Estimated by a model fitted to DFT

a Pd3B(001)/YNiSb(110) junction was studied in ML-r2SCAN+rVV10 (remark: this method failed a lab check: work of separation), where its ideal work of separation equals 2.62 J/m^2.
a NbRh3(100)/GaAs(110) junction was studied in ML-r2SCAN+rVV10 (remark: this method failed a lab check: work of separation), where its ideal work of separation equals 2.97 J/m^2.
Within ML-r2SCAN+rVV10, a Mg2Sn(110)/AgInS2(110) junction is found to have an ideal work of separation of 0.99 J/m^2.
a Cu2CdSiTe4(001)/CaBr2(010) junction was studied in ML-r2SCAN+rVV10, where its ideal work of separation equals 0.26 J/m^2.
I4/mmm ZrH2(112) on P-3m1 Sc2C(01-11) was studied in ML-r2SCAN+rVV10, where its ideal work of separation equals 2.44 J/m^2.
Within ML-r2SCAN+rVV10, a Nb4AlC3(0001)/LaB6(111) junction is found to have an ideal work of separation of 2.99 J/m^2.
Within ML-r2SCAN+rVV10, a Pd2B(010)/Cu2ZnSiS4(110) junction (remark: this method failed a lab check: work of separation) is found to have an ideal work of separation of 1.03 J/m^2.
Within ML-r2SCAN+rVV10, a TiRe(100)/Hf3Ge2(110) junction is found to have an ideal work of separation of 5.41 J/m^2.
Within ML-r2SCAN+rVV10, a LiZn(110)/Na(110) junction is found to have an ideal work of separation of 0.97 J/m^2.
Within ML-r2SCAN+rVV10, a PtSe2(0001)/Se(10-10) junction (remark: this method failed a lab check: work of separation) is found to have an ideal work of separation of 0.29 J/m^2.
Within ML-r2SCAN+rVV10, a Ti2InN(0001)/LaPt2(111) junction is found to have an ideal work of separation of 3.4 J/m^2.
P4/mmm Sr2Nb5O9(001) on P4/mmm TiAl(101) was studied in ML-r2SCAN+rVV10, where its ideal work of separation equals 1.8 J/m^2.
Within ML-r2SCAN+rVV10, a Be(0001) coating on PdCoO2(01−11) (delafossite structure) (remark: this method has passed no lab check, and failed one on pairs that react) is found to have an ideal work of separation of 3.52 J/m^2.
Within ML-r2SCAN+rVV10, a VIr3(100)/BeAl2O4(101) junction (remark: this method failed a lab check: work of separation) is found to have an ideal work of separation of 2.31 J/m^2.
Within ML-r2SCAN+rVV10, a ScS(100)/Ge(100) junction (remark: this method failed a lab check: work of separation) is found to have an ideal work of separation of 1.21 J/m^2.
Within ML-r2SCAN+rVV10, a Zr2Si(101)/LaNi2(100) junction is found to have an ideal work of separation of 3.08 J/m^2.
a NiSi2(111)/RuAl(100) junction was studied in ML-r2SCAN+rVV10, where its ideal work of separation equals 5.41 J/m^2.
a La(001) coating on InTaO4(010) (wolframite structure) was studied in ML-r2SCAN+rVV10 (remark: this method failed a lab check: a work of adhesion's change between two substrates), where its ideal work of separation equals 2.79 J/m^2.
Within ML-r2SCAN+rVV10, a NdScO3(001)/ZrOS(110) junction is found to have an ideal work of separation of 2 J/m^2.
a Pt3Ge2(100)/SrMg(110) junction was studied in ML-r2SCAN+rVV10, where its ideal work of separation equals 3.31 J/m^2.
Within ML-r2SCAN+rVV10, Im-3m Ta(111) on P6/mmm AlB2(10-11) is found to have an ideal work of separation of 4.47 J/m^2.
Fm-3m Al(111) on Pa-3 PdAs2(100) was studied in ML-r2SCAN+rVV10, where its ideal work of separation equals 1.63 J/m^2.
a MnPt(110)/NbGa3(101) junction was studied in ML-r2SCAN+rVV10, where its ideal work of separation equals 3.38 J/m^2.
a Ba3V2O8(0001)/AlAs(110) junction was studied in ML-r2SCAN+rVV10, where its ideal work of separation equals 0.39 J/m^2.
P6/mmm YB2(10-11) on I4/mmm WSi2(001) was studied in ML-r2SCAN+rVV10, where its ideal work of separation equals 2.85 J/m^2.
a TiC(100)/ZrCoBi(110) junction was studied in ML-r2SCAN+rVV10 (remark: this method failed a lab check: work of separation), where its ideal work of separation equals 1.92 J/m^2.
a ThRh3(100)/Pb(110) junction was studied in ML-r2SCAN+rVV10, where its ideal work of separation equals 3.21 J/m^2.
Within ML-r2SCAN+rVV10, an YRh2(100)/Ge2ON2(110) junction (remark: this method failed a lab check: work of separation) is found to have an ideal work of separation of 3.81 J/m^2.
Fd-3m TiW(110) [bcc (110)] on P63/mmc Be(0001) was studied in ML-r2SCAN+rVV10, where its ideal work of separation equals 4.14 J/m^2.
Pnnm OsSb2(010) on I41/amd HfSiO4(110) was studied in ML-r2SCAN+rVV10, where its ideal work of separation equals 0.3 J/m^2.
Within ML-r2SCAN+rVV10, a Ti5Al2C3(0001)/Pt3Ge(211) junction is found to have an ideal work of separation of 5.08 J/m^2.
a Sr3V2O8(01-12)/LaCrO3(100) junction was studied in ML-r2SCAN+rVV10, where its ideal work of separation equals 1.63 J/m^2.